Estimates from a network trained on simulations for real and hypothetical materials (not first-principles results):

With ML-r²SCAN, we obtain for AlCdGeAs$_{3}$ (I-42d) an electronic permittivity by r2SCAN of 12.2.
With ML-r²SCAN, we obtain for Sn$_{5}$ZnNa$_{2}$ (C2) an electronic permittivity of 22.5.
With ML-HSE, we obtain for Ru$_{3}$Cu$_{2}$Fe$_{7}$Mn$_{2}$O$_{24}$ (P4) an electronic permittivity of 7.79.
Calculations on Sn5O(VO4)6 (R-3) with ML-r²SCAN yield an electronic permittivity by r2SCAN of 3.47.
With ML-r²SCAN, we obtain for Ho2O3 (Fdd2) an electronic permittivity by r2SCAN of 3.83.
With ML-HSE, we obtain for AgSe$_{2}$O$_{6}$F$_{2}$ (P2$_{1}$/c) an electronic permittivity of 3.13.
Calculations on TaMg$_{2}$Ag$_{3}$O$_{6}$ (R-3m) with ML-r²SCAN yield an electronic permittivity of 5.15.
With ML-r²SCAN, we obtain for BiLi$_{6}$Sb (R-3m) an electronic permittivity by r2SCAN of 8.5.
With ML-r²SCAN, we obtain for GaIn$_{4}$Sc$_{3}$CaSr$_{3}$O$_{16}$ (Pm) an electronic permittivity by r2SCAN of 4.10.
With ML-HSE, we obtain for Rb$_{3}$InBr$_{6}$O$_{18}$ (P-1) an electronic permittivity of 2.76.
With ML-r²SCAN, we obtain for BAsO$_{4}$ (boron arsenate) (P3$_{1}$21) an electronic permittivity of 3.06.
Calculations on Mn(SeO3)2 (Pca21) with ML-r²SCAN yield an electronic permittivity by r2SCAN of 4.79.
Calculations on La2SbH3 (Cm) with ML-r²SCAN yield an electronic permittivity of 11.6.
Calculations on Mg$_{2}$P$_{2}$O$_{7}$ (magnesium pyrophosphate) (C2/m) with ML-r²SCAN yield an electronic permittivity of 2.65.
Calculations on LiAlGe5 (C2) with ML-HSE yield an electronic permittivity of 15.0.
With ML-r2SCAN+U and HSE06, we obtain for Sc$_{2}$Cu$_{2}$CaO$_{6}$ (C2) an electronic permittivity of 4.30.
Calculations on C6H4O2N2 (P-1) with ML-HSE yield an electronic permittivity of 3.07.
With ML-r²SCAN, we obtain for AgPO$_{3}$ (silver metaphosphate) (R3m) an electronic permittivity of 2.98.
With ML-r²SCAN, we obtain for Ca2TmTaO6 (Imm2) an electronic permittivity of 4.00.
With ML-r²SCAN, we obtain for Sr$_{2}$TeI$_{2}$ (Pnma) an electronic permittivity by r2SCAN of 4.37.
Calculations on MoLu$_{6}$O$_{12}$ (R-3) with ML-r2SCAN and HSE06 yield an electronic permittivity of 4.32.
With ML-r²SCAN, we obtain for SiSb$_{2}$Se$_{2}$O$_{5}$ (R-3m) an electronic permittivity of 5.41.
Calculations on RhLuO$_{3}$ perovskite with ML-r²SCAN yield an electronic permittivity of 7.93.
Calculations on RaO$_{2}$ (I4/mmm) with ML-r2SCANh yield an electronic permittivity of 3.32.